Please note that all values here are machine-learned estimates of the indicated method's results, not actual calculations or measurements. Some random noise has been added.

For S on the Si sublattice where Er meets SiGe(100) (remark: an idealized interface), the segregation energy (energy change on moving the dopant from inside the semiconductor to its most stable interface site) at the ML-predicted DFT (r2SCAN) level of theory is about -5.5 eV.
The short answer is that the ML-predicted DFT (r2SCAN) interfacial work of separation (both surfaces relaxed, impurity retained by the one that binds it more strongly) for the CuAu(101)/4H-type SiC(11-20) stack with 6.5 H atoms per square nanometre between the layers (remark: not checked against measurements) is 1.00 J/m2.
The predicted dopant segregation energy (positive if the dopant prefers the semiconductor interior to every interface site) for a single Zr interstitial at the a-Ba<sub>0.8</sub>La<sub>0.2</sub>O<sub>1.1</sub>/Si(100) interface (remark: an idealized interface; a learned potential made the glass), using ML-predicted DFT (r2SCAN), is about -1.2 eV.
Based on ML-predicted DFT (r2SCAN), the segregation energy (final minus initial energy as the dopant leaves the semiconductor interior for the best interface site) for the Cu_i defect at the buried interface of a-In<sub>0.8</sub>Nb<sub>0.2</sub>O<sub>1.7</sub>-covered Si(100) (remark: an idealized interface; a learned potential made the glass) is estimated at -0.50 eV.
Going by ML-predicted r²SCAN+rVV10, the relaxed work of separation for W(110) on V-terminated V<sub>3</sub>Si(001) with Cl at 8.0 atoms per nm² where the two meet (remark: this method has passed no lab check, and failed one on pairs that react) should be 0.6 J/m2.
ML-predicted hybrid DFT (HSE06) puts the pairing energy (positive means attraction) for neutral defects for the Ag–Li complex (Agᵢ–Liᵢ) in rutile SnO₂ at 0.5 eV.
